Properties predicted by machine learning for materials that may not exist (not simulated directly):

We ran ML-r2SCAN meta-GGA on Ba<sub>3</sub>OTe<sub>2</sub> [P4/nmm, #129] and found that its estimated band gap E<sub>g</sub> is 1.89 eV.

When the lanthanum cerium telluride La<sub>4</sub>CeTe<sub>5</sub> [I4/m, #87] is calculated with ML-r2SCAN+rVV10, the estimated band gap E<sub>g</sub> is 0.00 eV.

We ran ML-r2SCAN meta-GGA on CsK2Al3F12 [R-3m] and found that its estimated band gap E<sub>g</sub> is 7.71 eV.

When the sodium calcium neptunium oxide Na<sub>2</sub>CaNpO<sub>4</sub> [P2/m, #10] is calculated with ML-TASK, the estimated band gap E<sub>g</sub> is 1.85 eV.